Surrogate-model predictions

crystal, method, remark, work of separation W_sep [J/m^2]
ditantalum silicide (112) (CuAl2 structure)–tantalum(110) interface, ML-predicted r2SCAN+rVV10, "this method has passed no lab check, and failed one on pairs that react", 4.68
copper diselenide (010) on silicon(100), ML-predicted r2SCAN+rVV10, this method failed a lab check: work of separation, 2.63
CuPd(110) on YSi(010) (CrB structure), ML-predicted r2SCAN+rVV10, "this method has passed no lab check, and failed one on pairs that react", 3.16
Cmcm HfSi2(010) on R-3c Ga2O3(01-12), ML-predicted r2SCAN+rVV10, this method failed a lab check: work of separation, 2.71